Estimated by a model fitted to DFT

1. cuprite Cu2O, interstitial Si with charge +4: ML-estimated r2SCAN kinetic barrier to long-range diffusion 1.04 eV
2. ZrO2 in P42/nmc, interstitial Sn atoms [0], tetragonal: surrogate HSE06 migration barrier 1.23 eV
3. HfSiO4, +3 state of Mn(i), zircon-type: ML-r2SCAN rate-limiting migration barrier 0.64 eV
4. zinc-blende GaSb, 0 state of mobile interstitial Pt: estimated HSE06 migration barrier 0.56 eV
5. fluorite CaF2, interstitial Bi atom in the -1 charge state: estimated r2SCAN long-range migration barrier 1.07 eV
6. rock-salt MgO, P interstitial [+1]: surrogate r2SCAN rate-limiting migration barrier 1.23 eV
7. α-Al2O3, Fe atom at an interstitial site in the +1 charge state: surrogate r2SCAN energy barrier for diffusion (excluding formation) 2.66 eV
8. InP, In-site Al with an adjacent In vacancy in the -3 charge state, zinc-blende: ML-predicted HSE06 hopping barrier for long-range diffusion 2.25 eV
9. Y2O3 in Ia-3, +2 state of Co atom at an interstitial site, bixbyite: ML-predicted HSE06 migration barrier 1.16 eV
10. BAs, Se_i^+2, zinc-blende: ML-estimated r2SCAN migration energy 1.93 eV
11. 3C-SiC, As on Si moving with a neighbouring V_Si, q = -1: surrogate r2SCAN migration barrier 3.83 eV
12. La2O3 in P-3m1, Ag hopping via vacancies, hexagonal, on La's site, paired with a vacancy of La, charge -5: ML-r2SCAN diffusion barrier 1.41 eV
13. GaN in P63mc, Te_N + V_N complex, q = +4, wurtzite: surrogate HSE06 activation energy for migration 3.37 eV
14. LiTaO3 in R3c, Sb migration by the interstitial mechanism, rhombohedral, charge +5: estimated HSE06 hopping barrier for long-range diffusion 3.49 eV
15. Ga2O3 in C2/m, Na hopping via vacancies, β-phase, on Ga's site, paired with a vacancy of Ga, charge -5: surrogate r2SCAN migration energy 1.89 eV
16. YOF in R-3m, Ca migration by the vacancy mechanism, rhombohedral, on Y's site, paired with a vacancy of Y, charge -4: ML-predicted r2SCAN diffusion barrier 2.89 eV
17. WS2 in P63/mmc, Cr interstitial, q = +1, bulk 2H: ML-predicted HSE06 kinetic barrier to long-range diffusion 0.87 eV
18. WC-type TaN, N-site W with an adjacent N vacancy: estimated r2SCAN migration energy 4.89 eV
19. rutile TiO2, P substituting O and migrating via a O vacancy [+1]: ML-estimated HSE06 migration barrier 1.73 eV
20. TiC in Fm-3m, Pd_C + V_C complex, rock-salt: surrogate r2SCAN hopping barrier for long-range diffusion 4.66 eV
21. Cu, H_Cu with a neighbouring V_Cu, fcc: ML-estimated r2SCAN migration energy 0.58 eV
22. MoS2 in P63/mmc, Te_i, q = 0, bulk 2H: ML-r2SCAN migration barrier 1.06 eV
23. zinc-blende ZnSe, substitutional Ta on the Zn sublattice diffusing with a Zn vacancy in the 0 charge state: surrogate r2SCAN diffusion barrier 1.7 eV
24. AlAs, diffusing Au interstitials in the +1 charge state, zinc-blende: ML-predicted r2SCAN diffusion barrier 0.49 eV
25. GaAs in F-43m, Fe on the Ga site paired with a Ga vacancy, q = -1, zinc-blende: ML-estimated r2SCAN migration barrier 2.14 eV
26. bixbyite In2O3, Si interstitial carrying total charge 0: ML-estimated HSE06 diffusion barrier 1.51 eV
27. ZrSiO4 in I41/amd, Ni migration by the interstitial mechanism, zircon-type, charge +1: ML-r2SCAN rate-limiting migration barrier 0.37 eV
28. HfO2 in P21/c, vacancy-mediated selenium diffusion, monoclinic, on O's site, paired with a vacancy of O, charge 0: ML-r2SCAN hopping barrier for long-range diffusion 3.18 eV
29. SrTiO3 in I4/mcm, F migration by the interstitial mechanism, tetragonal, charge +1: estimated r2SCAN migration barrier 1.74 eV
30. BN in P63/mmc, interstitial Cu diffusion, hexagonal, charge -1: estimated r2SCAN long-range migration barrier 0.14 eV
31. C in Fd-3m, gold migration by the interstitial mechanism, diamond-cubic, charge 0: ML-predicted HSE06 activation energy for migration 5.12 eV
32. HfZrO4 in Pc, Mn migration by the interstitial mechanism, ordered ferroelectric, charge +2: estimated r2SCAN activation energy for migration 2.36 eV